# Machine-learning estimates for materials that may not exist (not simulated directly)

Formula  Space group  Method  Predicted band gap [eV]
Li₃In(BO₃)₂  #14  ML-HSE06 hybrid DFT  5.48
Mg₂SbTi₃S₈  #166  ML-HSE06 hybrid DFT  0.95
Na3Ag5Br8  R-3m  ML-HSE06 hybrid DFT  2.57
Ga6CuH13C10N7  P-1  ML-HSE06 hybrid DFT  2.98
KCu₃S₂  #4  ML-HSE06 hybrid DFT  1.92
RbBaYWO₆  #129  ML-G0W0 with spin-orbit coupling  4.28
Si4ON5Li  Cm  ML-HSE06 hybrid DFT  6.24
TlHgBr2F  P21/m  ML-HSE06 hybrid DFT  2.92